These notes report only estimates from a machine-learned model of what the named methods would give, not calculations or measurements. Some random noise has been added.

According to estimated HSE06, the neutral binding energy (referenced to the two isolated neutral defects, positive if pairing is favoured) for the S_O substitutional defect directly beside Ca on the Mg sublattice in rock-salt MgO equals about 0.49 eV.
For one Zn atom in an interstitial position in the first coordination shell of the Zn-on-Zr substitution in zircon, ZrSiO4 (remark: all defects neutral), estimated HSE06 gives the defect-defect binding energy as 6.6 eV.
According to estimated HSE06, the pair binding strength (energy by which the neutral pair lies below its separate neutral constituents) for Ni at a site normally held by Ga and one Au atom in an interstitial position in adjacent positions in the In0.5Ga0.5As, with In and Ga in alternate (001) planes (the real alloy is mostly random) lattice equals about 0.9 eV.
The estimated HSE06 number for the pair binding energy (energy of the isolated neutral defects minus that of the neutral pair) of interstitial Co adjacent to the Hf_Sn substitutional defect in SnO2 is 1.0 eV.
At the estimated HSE06 level, the binding energy (separated minus paired, all defects neutral) for Na at an interstitial site and interstitial Zr side by side in ZnSe is about 1.0 eV.
Density functional theory with estimated HSE06 puts the neutral-pair binding energy for the Na-on-Si substitution immediately neighbouring As on the O sublattice in SiO2 (P3221) at 7.9 eV.
Using estimated HSE06, we find that the pairwise binding energy for the nearest-neighbour configuration of an extra C atom between lattice sites and P on the Ti sublattice in rutile TiO2 (remark: all defects neutral) is 3.3 eV.
The short answer is that the estimated HSE06 pairwise binding energy for a single Ag atom replacing Ge and a single Ru interstitial on neighbouring sites in quartz-type GeO2 (remark: all defects neutral) is about 6.2 eV.
Going by estimated HSE06, the association energy (energy released on pairing, with all species neutral) for the 1NN complex of the Au_Si substitutional defect with the Zr interstitial in hafnon, HfSiO4 should be 9.2 eV.
Estimated HSE06 predicts the neutral binding energy (referenced to the two isolated neutral defects, positive if pairing is favoured) for an extra H atom between lattice sites immediately neighbouring the Cr_Zn substitutional defect in ZnO to be about 1.4 eV.
